Estimates, from a fitted model

Columns: ML-estimated band gap E_g [eV]; ML-estimated high-frequency dielectric constant; ML-estimated volume modulus [GPa]; ML-estimated thermal conductivity [W/(m K)]
MnCs2H9: 3.37, 2.85, 13, 1.47
SrO4: 1.88, 2.97, 47, 1.49
RbSbP2O6: 4.13, 2.93, 28, 1.89
CeTbS3: 1.30, 7.4, 80, 1.24
Hg0.98Zn0.02S (space group P3_121): 1.94, 7.2, 22, 0.79
KLaAl4Se8: 2.99, 5.3, 28, 0.79
Y2Al2Bi2Ba4Te13: 0.94, 8.7, 33, 0.410
Be2CsBCl2O3: 7.81, 2.40, 36, 2.81